compound & theory & remark & electron barrier [eV] \\
\hline
Y3Ge4(001) deposited on Sr2B2O5(100) & ML-r²SCAN+rVV10 with HSE06 band edges & this method failed a lab check & 1.4 \\
TiW(111) [bcc (111)] deposited on Cu2CdSiS4(110) & ML-r²SCAN+rVV10 with HSE06 band edges & this method failed a lab check & 1.0 \\
Cu(111) deposited on BiSe2(100) & ML-r²SCAN+rVV10 with HSE06 band edges & this method failed a lab check & 0.4 \\
Ta(111) deposited on TiNb3O6(10-11) & ML-r²SCAN+rVV10 with HSE06 band edges & this method failed a lab check & 0.5 \\
Ti(10-10) deposited on B6P(10-11), coincidence cell 2 & ML-r²SCAN+rVV10 with HSE06 band edges & this method failed a lab check & 0.9 \\
Pm-3m ZrRh3(100) on P4/nmm LaCuOS(001) & ML-r²SCAN+rVV10 with HSE06 band edges & this method failed a lab check & 1.6 \\
ScAs(100) deposited on trigonal SiO2(10-10) & ML-r²SCAN+rVV10 with HSE06 band edges & this method failed a lab check & 3.6 \\
Pnma NiSi(111) on Pm-3m CsPbCl3(110) & ML-r²SCAN+rVV10 with HSE06 band edges & this method failed a lab check & 0.8 \\
Mn2Au(110) deposited on Y2Ti2O7(100) & ML-r²SCAN+rVV10 with HSE06 band edges & this method failed a lab check & 0.8 \\
ThP(100) deposited on CdTe(110) & ML-r²SCAN+rVV10 with HSE06 band edges & this method failed a lab check & 0.1 \\
Ir(111) deposited on BaAgP(0001) & ML-r²SCAN+rVV10 with HSE06 band edges & this method failed a lab check & 1.0 \\
ScSi(111) deposited on PbS(100) & ML-r²SCAN+rVV10 with HSE06 band edges & this method failed a lab check & -0.3 \\
Pm-3m NdCd(100) on P63mc BeO(10-10) & ML-r²SCAN+rVV10 with HSE06 band edges & this method failed a lab check; 4f levels left out & 4.0 \\
Cmcm Pd3Te2(110) on I-42m Cu2ZnSiTe4(001) & ML-r²SCAN+rVV10 with HSE06 band edges & this method failed a lab check & 0.5 \\
Fe(110) deposited on Rb2Te(110), coincidence cell 3 & ML-r²SCAN+rVV10 with HSE06 band edges & this method failed a lab check & 0.2 \\
SrSn2As2(0001) deposited on monoclinic HfZrO4(10-2) [ferroelectric hafnia (210)] & ML-r²SCAN+rVV10 with HSE06 band edges & this method failed a lab check & 2.0 \\
MoSi2(001) deposited on K2SiF6(110) & ML-r²SCAN+rVV10 with HSE06 band edges & this method failed a lab check & 3.3 \\
Fm-3m NbN(100) on F-43m AlP(110) & ML-r²SCAN+rVV10 with HSE06 band edges & this method failed a lab check & 0.9 \\
Cd(10-10) deposited on Al4C3(0001) & ML-r²SCAN+rVV10 with HSE06 band edges & this method failed a lab check & 0.8 \\
BaPd(010) deposited on Ge(100) & ML-r²SCAN+rVV10 with HSE06 band edges & this method failed a lab check & 0.7 \\
P6/mmm TaB2(10-11) on R-3m N2Se3(0001) & ML-r²SCAN+rVV10 with HSE06 band edges & this method failed a lab check & 0.3 \\
SrRuO3(010) deposited on cubic CdSe(100) & ML-r²SCAN+rVV10 with HSE06 band edges & this method failed a lab check & 0.0 \\
Zn(0001) deposited on CdAs2(100) & ML-r²SCAN+rVV10 with HSE06 band edges & this method failed a lab check & 0.2 \\
TiB2(10-12) deposited on ZnAs2(100) & ML-r²SCAN+rVV10 with HSE06 band edges & this method failed a lab check & 0.5 \\